Machine-learning estimates, not calculations

Compound	System	Theory	Result
ferroelectric orthorhombic HfO2	first-neighbour pair formed by substitutional Ag on the Hf site and the O vacancy	ML-predicted HSE06	binding energy with the Fermi level at the host's own trapped hole's level 0.86 eV
4H-SiC	nearest-neighbor pair of hydrogen replacing a carbon atom and substitutional chlorine on the carbon sublattice	surrogate HSE06	energy lowering upon pairing, Cl_C(+2) + H_C(-1) → Cl_C–H_C(+1) 2.74 eV